None of the values below was calculated or measured; each is a machine-learned estimate of what the named method would yield. Some random noise has been added.

ML-estimated HSE06 puts the complex binding energy (sum of the two neutral formation energies minus that of the neutral pair) for substitutional As on the Si site and Ta at an interstitial site on neighbouring sites in SiGe, ordered as zinc blende (the real alloy is random) at 0.44 eV.
The ML-estimated r2SCAN number for the segregation energy (best interface site versus semiconductor bulk, negative values favour pile-up) of an extra Mo atom between lattice sites in the interfacial region of Os/Ge(111) (remark: an idealized interface) is about -2.4 eV.
With ML-estimated HSE06, the binding energy of the added interstitial for the complex formed when an extra Li atom between lattice sites joins a monovacancy with two Sn substituted in its first shell in silicon (remark: all defects neutral) is 1.3 eV.
Within the ML-estimated r2SCAN approximation, the best-site segregation energy for substitutional Al placed at the Sc2Pt-on-Si(111) interface (remark: an idealized interface) takes the value -1.0 eV.
The ML-estimated r2SCAN prediction for the relaxed adhesion energy (work per area to split the interface, minimized over which surface keeps the impurity) of an interface holding an amount of Cl equivalent to 0.61 ML between TiN(001) and CaF2(110) (fluorite structure) (remark: not checked against measurements) is 0.07 J/m2.
For the 1NN complex of the Bi_O substitutional defect with a single Mo interstitial in ZrSiO4 (remark: all defects neutral), we find the ML-estimated HSE06 pair binding energy to be 3.8 eV.
In the case of an extra Pd atom between lattice sites trapped by a vacant site bordered by one Te in substitutional positions in silicon, the interstitial binding energy (relative to the existing neutral cluster and a distant neutral interstitial, positive if bound) from ML-estimated HSE06 is 3.29 eV.
Q: What is the ML-estimated HSE06 defect-pair binding energy for the 1NN complex of an extra O atom between lattice sites with a single Zn atom replacing Ge in quartz-type GeO2 (remark: all defects neutral)? A: about 2.42 eV.
In this work, the separation energy per unit area (after relaxation, impurity kept on the side that minimizes the energy) for a layer of Rh(001) on a substrate of rutile-type TiO2(110) with 0.41 ML of Si sandwiched between them (remark: not checked against measurements) at the ML-estimated r2SCAN level is about 1.4 J/m2.
Based on ML-estimated HSE06, the binding energy (energy released when two neutral defects form a neutral pair) for a pair of adjacent defects in SiGe (F-43m) comprising a single P atom replacing Ge and O at a site normally held by Si is estimated at 1.45 eV.
